crystal	space group	method	worst-axis ρ_0λ [×10⁻¹⁶ Ω m²]
LaRu₂P (lanthanum ruthenium phosphide)	Cmcm	ML-r²SCAN	42.2
BiSb₄SeS₂	P2/m	ML-r²SCAN	68
Au2MnAl	I212121	ML-r²SCAN	22.0
V₅Ru₆In intermetallic	P2/m	ML-r²SCAN	33.5
Mg₃ScSn₃Pt₂Rh₄	P4/mmm	ML-r²SCAN	19.9
Sr₂FeSn₄ intermetallic	Amm2	ML-r²SCAN	82
Ba₂Rh₂Al₃ intermetallic	C2/m	ML-r²SCAN	33.0
Na2MnScS4	P2/m	ML-r2SCAN+rVV10	250
Al₈P₃NS₃	R3̄m	ML-r²SCAN	99
Sr2Ir7	R-3m	ML-r²SCAN	20.8
Y₄Rh₄Zn intermetallic	Ibam	ML-r²SCAN	26.7
La9InC3SeN4	Pmmm	ML-r²SCAN	136
YSc₃Ni₂ intermetallic	Pmc2₁	ML-r²SCAN	34.8
Ca₂PdSi₈ (calcium palladium silicide)	P4/mmm	ML-r²SCAN	35.0
Re6C5O	C2/m	ML-r²SCAN	26.3
Y₄Mg₅Si (yttrium magnesium silicide)	C2/m	ML-r²SCAN	34.2